Output of a DFT surrogate (not first-principles results):

- Li$_5$SnAs$_3$ (C2/c): ML-r²SCAN estimated VBM–CBM gap 0.5 eV
- Ni$_2$Sc$_2$O$_5$ (C2/m): ML-r²SCAN estimated VBM–CBM gap 2.2 eV
- Cs$_2$LiGaF$_6$ (P-3m1): ML-SCAN estimated VBM–CBM gap 7.5 eV
- TaSi (Immm): ML-r²SCAN estimated VBM–CBM gap 0.0 eV
- Sc$_2$YFeBi (C2/m): ML-r²SCAN+rVV10 estimated VBM–CBM gap 0.0 eV
- thallic iodate (R-3): ML-r²SCAN+rVV10 estimated VBM–CBM gap 2.7 eV
- strontium thioaluminate (Cccm): ML-TASK estimated VBM–CBM gap 5.5 eV
- BaYCuSe$_3$ (Cmcm): ML-r²SCAN estimated VBM–CBM gap 1.2 eV